Output of a DFT surrogate for materials that may not exist (not first-principles results)

Formula  Symmetry  Theory  Average speed of sound [km/s]
Ho4CoGa12  Im-3m  ML-r2SCAN meta-GGA  3.0
Pd4Ga3Nb  R3  ML-r2SCAN meta-GGA  2.5
Li4AgO  Cmcm  ML-r2SCAN meta-GGA  2.8
Zr2Ba9Al  P4/mmm  ML-r2SCAN meta-GGA  1.6
monoclinic S₂Sc₆Se₃Sn  C2/m, no. 12  ML-r2SCAN meta-GGA  3.6
orthorhombic Fe₆GeLaNi₃  Pmmm, no. 47  ML-r2SCAN meta-GGA  3.1
Zn8Si2Ba  C2/m  ML-r2SCAN meta-GGA  2.4
monoclinic Al₇Ge₅Mo₂Si₂  Pm, no. 6  ML-r2SCAN meta-GGA  4.3
Mg7Co2Cu3Rh  Immm  ML-r2SCAN meta-GGA  3.4
trigonal MnSn₈Ta₇Te₁₆  P-3m1, no. 164  ML-r2SCAN+rVV10  2.2
tetragonal F₈Li₂NbSr  I-4, no. 82  ML-r2SCAN meta-GGA  2.7
monoclinic As₃U₂Zr  Cm, no. 8  ML-r2SCAN+rVV10  2.6